Properties predicted by machine learning for materials that may not exist:

Q: What does ML-r2SCAN meta-GGA give for Zr2PtGa3 (Cm)?
A: The bare plasma frequency ωpl is 3.34 eV.

Q: What does ML-r2SCAN meta-GGA give for tetragonal NaH₄F₅ (I4₁/a, no. 88)?
A: The electron effective mass m* is 0.62 m_e.

Task: estimate the ML-HSE06 with spin–orbit coupling result for Si0.28125Ge0.65625Sn0.0625/Si0.84375Ge0.15625 on Si0.75Ge0.25(001) (remark: this method failed a lab check).
Answer: barrier height for electrons going from the first layer to the second layer -0.25 eV

Task: estimate the ML-HSE06 hybrid DFT result for Ti_O in monoclinic TlScO₄H₂ (Pm, no. 6) (remark: further charges may be stable).
Answer: acceptor ionization energy (0/−) 2.64 eV

Task: estimate the ML-r²SCAN with HSE06's shift result for amorphous K₀.₅₄Ta₀.₃₆Na₀.₁O₁.₂₂ (remark: a learned potential made the glass; this method failed a lab check).
Answer: estimated Tauc bandgap Eg 4.86 eV

Task: estimate the ML-r²SCAN+U result for trigonal SnMnBaF₆ (P3, no. 143) (remark: without LO-TO splitting).
Answer: maximum zone-center phonon frequency (no LO-TO splitting) 423 1/cm

Q: What does ML-HSE06 hybrid DFT give for amorphous As14Ge7Si12S67 (remark: a learned potential made the glass)?
A: The estimated band gap excluding tail states is 3.17 eV.

Q: What does ML-r²SCAN with HSE06 band edges give for Cl_O in tetragonal VLaO₄ (I4₁/amd, no. 141) (remark: further charges may be stable)?
A: The charge-state transition level (+/0) referenced to the VBM is 3.14 eV.

Q: What does ML-HSE06 hybrid DFT give for monoclinic TiPu₂Tl₂S₆ (C2/m, no. 12)?
A: The estimated band gap is 0.84 eV.

Q: What does ML-r2SCAN meta-GGA give for the (130) facet of orthorhombic Fe₂Ti (Cmcm, no. 63)?
A: The work function is 3.97 eV.

Task: estimate the ML-r²SCAN, quasi-harmonic to first order result for tetragonal Al₂Fe₅Si₆ (I4̄, no. 82).
Answer: mean linear thermal expansion coefficient at room temperature from r2SCAN 8.3 ppm/K

Q: What does ML-r²SCAN with HSE06's shift give for amorphous Sb₅₈Se₃₆Sn₆ (remark: a learned potential made the glass; this method failed a lab check)?
A: The estimated Tauc bandgap Eg is 0.39 eV.

Task: estimate the ML-r²SCAN+rVV10 with HSE06 band edges result for CaPtO₃ (011) covered by Pt₂Te₃ (0001) (remark: this method failed a lab check).
Answer: electron barrier height 1.67 eV

Q: What does ML-r²SCAN with HSE06 band edges give for P_Bi in hexagonal Bi₃TeO₉B (P6₃, no. 173) (remark: further charges may be stable)?
A: The charge-state transition level (+/0) referenced to the VBM is 1.78 eV.

Task: estimate the ML-HSE06 hybrid DFT result for CrTe16S7O56 (Pm).
Answer: estimated band gap 2.91 eV

Q: What does ML-r²SCAN+rVV10 give for the (211) facet of cubic Sc₂PtLi (Fm3̄m, no. 225)?
A: The work function is 3.22 eV.

Q: What does ML-r²SCAN+rVV10 give for a film of hafnium triselenide (101) on cubic cadmium sulfide (100) (remark: this method failed a lab check)?
A: The work per unit area to separate the interface into two free surfaces is 0.45 J/m2.

Task: estimate the ML-r2SCAN meta-GGA result for orthorhombic La₄O₄Te₃ (Amm2, no. 38).
Answer: electron effective mass m* 0.239 m_e

Task: estimate the ML-r²SCAN with HSE06 band edges result for a TiRu contact on aluminum arsenide (001) (remark: this method failed a lab check).
Answer: electron barrier height 0.86 eV

Q: What does ML-r2SCAN meta-GGA give for a ScCo₂ contact on germanium (111)?
A: The interfacial energy per unit area (γ_int) is 0.17 J/m2.

Q: What does ML-r2SCAN meta-GGA give for HfC (Fm-3m)?
A: The αV/3 at room temperature is 5.4 ppm/K.

Task: estimate the ML-r²SCAN and r²SCAN+rVV10 result for monoclinic MgBaK₃As₃ (P2₁/m, no. 11).
Answer: high-frequency dielectric constant 6.65

Task: estimate the ML-r2SCAN meta-GGA result for orthorhombic BaTeS (Imma, no. 74).
Answer: E_form -1.51 eV/atom

Task: estimate the ML-r²SCAN+rVV10 with HSE06 band edges result for tungsten trioxide (001) with a nickel monoaluminide (110) overlayer.
Answer: electron barrier height 0.07 eV

Q: What does ML-HSE06 with spin–orbit coupling give for indium phosphide/magnesium selenide, pseudomorphic on InP(001) (remark: this method failed a lab check)?
A: The barrier height for electrons going from the first layer to the second layer is 0.79 eV.

Task: estimate the ML-r²SCAN+rVV10 with HSE06 band edges result for strontium hafnate (001) with a lead (001) overlayer.
Answer: electron barrier height 2.09 eV

Q: What does ML-HSE06 hybrid DFT give for amorphous Ta₀.₆₃Si₀.₃₁La₀.₀₆OxNy (N/(N+O) = 0.36) (remark: a learned potential made the glass)?
A: The estimated electronic gap counting tail states is 3.31 eV.

Task: estimate the ML-r²SCAN+rVV10 result for R-3m MgAl2Se4(0001) on Pnma LaGaO3(100) (remark: this method failed a lab check).
Answer: work per unit area to separate the interface into two free surfaces 0.32 J/m2

Task: estimate the ML-r2SCAN meta-GGA result for monoclinic Bi₃InK₄P₈O₂₈ (P2₁/c, no. 14).
Answer: estimated band gap 4.78 eV

Q: What does ML-r2SCAN meta-GGA give for neutral V_O in monoclinic NbSmSr₂O₆ (P2₁/c, no. 14) (oxygen-rich environment)?
A: The E_form is 6.76 eV.

Q: What does ML-r2SCAN meta-GGA give for amorphous Ge47Si17Sn10S26 (remark: a learned potential made the glass)?
A: The zero-frequency dielectric constant is 21.3.

Task: estimate the ML-r²SCAN with HSE06's shift result for amorphous Sn₀.₈₄Ga₀.₁₆O₁.₉₂ (remark: a learned potential made the glass; this method failed a lab check).
Answer: estimated Tauc bandgap Eg 2.25 eV